* Y$_{2}$Au on top of 6H-SiC(000$\bar{1}$): ML-r2SCAN with HSE06 band edges (remark: this method failed a lab check) electron Schottky barrier 1.66 eV
* AuGa$_{2}$ on top of GaN(0001): ML-r2SCAN with HSE06 band edges (remark: this method failed a lab check) electron Schottky barrier 0.93 eV
* Ca$_{5}$Au$_{2}$ on top of AlGaN$_{2}$(000$\bar{1}$): ML-r2SCAN with HSE06 band edges (remark: this method failed a lab check) electron Schottky barrier 2.04 eV
* Pd$_{2}$Si on top of GaN(000$\bar{1}$): ML-r2SCAN with HSE06 band edges (remark: this method failed a lab check) electron Schottky barrier 1.84 eV
* Ta$_{5}$B$_{6}$ on top of diamond(110): ML-r2SCAN with HSE06 band edges (remark: this method failed a lab check) electron Schottky barrier 4.43 eV
* AuGa2 on Si(111): ML-r2SCAN with HSE06 band edges (remark: this method failed a lab check) electron Schottky barrier 0.74 eV
* CrSi on GaN(10-10): ML-r2SCAN with HSE06 band edges (remark: this method failed a lab check) electron Schottky barrier 0.86 eV
* CoSi on top of AlN(0001): ML-r2SCAN with HSE06 band edges (remark: this method failed a lab check) electron Schottky barrier 2.49 eV
* TiIr$_{3}$ on top of GaAs(100): ML-r2SCAN with HSE06 band edges (remark: this method failed a lab check) electron Schottky barrier 0.60 eV
* Zr$_{2}$Ga on top of GaSb(100): ML-r2SCAN with HSE06 band edges (remark: this method failed a lab check) electron Schottky barrier 0.39 eV
* NbIr$_{3}$ on top of AlN(000$\bar{1}$): ML-r2SCAN with HSE06 band edges (remark: this method failed a lab check) electron Schottky barrier 2.42 eV
* Mg on top of ZnO(000$\bar{1}$): ML-r2SCAN with HSE06 band edges (remark: this method failed a lab check) electron Schottky barrier -0.20 eV